ML estimates for known or invented materials

formula	symmetry	case	method	remark	result
Ca2MnSeO6	Cc	-	ML-r²SCAN+U and HSE06	-	electronic permittivity 3.73
silicon magnesium oxynitride glass (Mg/(Si+Mg) = 0.19, N/(N+O) = 0.29)	-	-	ML-DFT-r2SCAN	a learned potential made the glass	static dielectric constant 6.41
TiZr on amorphous Al2O3 with 4.5 O/nm² between them	-	-	ML-DFT-r2SCAN	a learned potential made the glass; this method failed a lab check	effective work function 3.65 eV
Al₀.₆Bi₀.₂₉Ti₀.₁₁O₁.₅₅ glass	-	-	ML-r²SCAN with HSE06's shift	a learned potential made the glass; this method failed a lab check	estimated Tauc gap 3.96 eV
crystalline V₃Ir on top of amorphous SiO₂	-	-	ML-DFT-r2SCAN	a learned potential made the glass; this method failed a lab check	effective work function 4.19 eV
In₂AlN₃	Cmc2₁	point defect C_N	ML-r²SCAN with HSE06 band edges	further charges may be stable	transition level above valence band (0/-1) 1.15 eV
Ta₂SiC(0001)	P6₃/mmc	-	an ML model of the study of adsorption in HSE06 (starting from r²SCAN's structures)	-	adsorption energy of N by HSE06 -2.35 eV
Al₃Nb on top of amorphous HfSiO₄	-	-	ML-DFT-r2SCAN	a learned potential made the glass	unrelaxed work of separation 1.10 J/m²
amorphous Si₀.₇Y₀.₃O₁.₃₅N₀.₃₄/4H-SiC gate stack	-	-	ML-r²SCAN with hybrid band edges	a learned potential made the glass; this method failed a lab check	electron barrier 1.86 eV
CoPd₅	Cmmm	-	ML-DFT-r2SCAN	-	bulk modulus 183 GPa
CsCl-type HoMg(110)/monoclinic La₂Si₂O₇(011) contact	-	-	ML-r²SCAN+rVV10 with HSE06 band edges	this method failed a lab check; 4f levels left out	electron barrier 2.06 eV
C8H6Cl3NO	Pc	-	ML-DFT-r2SCAN	-	electronic permittivity 2.82
Y₂Se₃(131)	C2/c	from the bulk band edges	ML-DFT-r2SCAN	-	ionization energy 5.45 eV
Ba₄B₆O₁₃	Iba2	barium–boron anti-site defect pair, charge: 0	ML-DFT-r2SCAN	-	energy to exchange two nearby atoms 4.29 eV
GdTaO4	C2/c	O vacancy	ML-DD-RSH-CAM	further charges may be stable	transition level above valence band (0/-1) 5.93 eV
Bi2FeGaO6	Cm	Ga vacancy, in the growth that favours it most	ML-r²SCAN with HSE06 band edges	further charges may be stable	formation energy with Fermi level in mid gap 1.72 eV
Ba₃CdSiGe₃As₈	C2/c	-	ML-HSE06, on the structure from r²SCAN+rVV10	-	electronic permittivity in HSE06 10.6
ZnTiSb₂O₈(100)	Cmmm	-	ML-DFT-r2SCAN	-	ionization energy 7.85 eV
SrGeF₆	R3̄m	point defect V_Ge, in the growth that favours it most	ML-r²SCAN with HSE06 band edges	further charges may be stable	formation energy with Fermi level in mid gap 3.80 eV
amorphous In84W7La5As4 oxide	-	-	ML-r²SCAN with HSE06's shift	a learned potential made the glass; this method failed a lab check	estimated Tauc gap 2.75 eV
cubic AlP(110) on an orthorhombic Rb₂S₃(010) substrate	-	-	ML-r²SCAN+rVV10	this method failed a lab check	work of separation 0.57 J/m²
V3Mo2Pd	P4/mmm	-	ML-DFT-r2SCAN	-	plasma frequency 3.78 eV
NbV₂O₆	P4₂/mnm	-	ML-DFT-r2SCAN	-	formation energy -2.78 eV/atom
Hf₁₁Cu₂O₂₄	Pbcn	-	ML-DFT-r2SCAN	-	hole mass 9.8 m_e
SrZnO₂	I4̄2d	-	ML-DFT-r2SCAN	-	electronic permittivity by r2SCAN 3.78
Th3Zr9Ti2As11	Pnma	-	ML-DFT-r2SCAN	-	bulk modulus 126 GPa
HRhO₂	R3̄m	point defect Rh_H	ML-DD-RSH-CAM	further charges may be stable	transition level above valence band (0/-1) 2.87 eV
Al₀.₇₉B₀.₂₁Ox glass	-	-	ML-r²SCAN+rVV10	a learned potential made the glass	formation energy -3.07 eV/atom
clinopyroxene CaFeSi₂O₆(111̄)	-	-	ML-DFT-r2SCAN	-	surface energy 0.98 J/m2
Y₀.₅₄Ta₀.₃₅Si₀.₁₁O₁.₉ glass	-	-	ML-DFT-r2SCAN	a learned potential made the glass	formation energy -3.37 eV/atom
Sr2AsCl	I41/amd	-	ML-HSEsol	-	static dielectric constant 12.7
interface of Zn₀.₃₇₅Mg₀.₆₂₅S₀.₁₈₇₅Te₀.₈₁₂₅ with In₀.₂₅Al₀.₇₅As₀.₅Sb₀.₅ (substrate: Hg₀.₀₆₂₅Cd₀.₉₃₇₅Se(110))	-	-	ML-HSE06 + SOC	this method failed a lab check	electron barrier from the first layer into the second -0.23 eV